Surrogate-model predictions

Calculations on Pnma ZrGe(001) on Fm-3m La(100) with ML-predicted r²SCAN+rVV10 yield a work of separation (WoS) of 2.31 J m⁻².

Calculations on ThNi2(0001) on tetragonal MoO2(001) with ML-predicted r²SCAN+rVV10 yield a work of separation (WoS) of 2.7 J m⁻².

Calculations on NbP(001) on ScS(100) with ML-predicted r²SCAN+rVV10 yield a work of separation (WoS) of 2.23 J m⁻².

With ML-predicted r²SCAN+rVV10, we obtain for Pm-3m ZrRu(100) on C2/m Pt3Si(11-1) a work of separation (WoS) of 4.64 J m⁻².